Ag1 Al1 Se4 Zn2 (I-42m, no. 121), (103) surface by ML-r2SCAN+rVV10 => surface energy 0.62 J/m²
Ir1 O8 Pt3 (P6_3/mmc, no. 194), (11-22) surface by ML-r²SCAN => surface energy 1.34 J/m²
Pd1 Sb4 Tc1 Te1 (Pmc2_1, no. 26), (100) surface by ML-r²SCAN => surface energy 0.62 J/m²
Cu5 Ge5 Y2 (Pmmm, no. 47), (100) surface by ML-r²SCAN => surface energy 1.04 J/m²
Br4 K2 Rb1 Tl1 (P2/m, no. 10), (10-1) surface by ML-r2SCAN+rVV10 => surface energy 0.22 J/m²
Ti2VOs3 (P-3m1), (01-12) surface by ML-r²SCAN => surface energy 3.05 J/m²
Co1 Pt7 Ru8 Sc15 V1 (Cm, no. 8), (001) surface by ML-r²SCAN => surface energy 1.93 J/m²
Bi2 Cu3 Ru1 Sb12 Sn6 (Pmm2, no. 25), (001) surface by ML-r²SCAN => surface energy 0.45 J/m²
Ca2 Ir2 La1 (Immm, no. 71), (101) surface by ML-r²SCAN => surface energy 0.90 J/m²
Ag1 Al1 O2 (P6/mmm, no. 191), (22-41) surface by ML-r²SCAN => surface energy 1.29 J/m²
Li1 Sc1 Se2 (Fd-3m, no. 227), (210) surface by ML-r²SCAN => surface energy 0.56 J/m²
B1 K1 O8 P2 Zn1 (C2/c, no. 15), (010) surface by ML-r²SCAN => surface energy 0.48 J/m²